Surrogate-model predictions for possibly hypothetical materials (not first-principles results)

[ML-r2SCAN with HSE06's shift] a-Te–Zr–Zn–Sr–O (20.1 at.% Te, 10.4 at.% Zr, 2.4 at.% Zn, 1.7 at.% Sr and 65.3 at.% O) (remark: a learned potential made the glass; this method failed a lab check): estimated optical gap E_opt from Tauc extrapolation = 3.8 eV
[ML-r2SCAN with HSE06's shift] a-Si–B–O–N (31.3 at.% Si, 3.1 at.% B, 62.3 at.% O and 3.3 at.% N) (remark: a learned potential made the glass; this method failed a lab check): estimated optical gap E_opt from Tauc extrapolation = 7.2 eV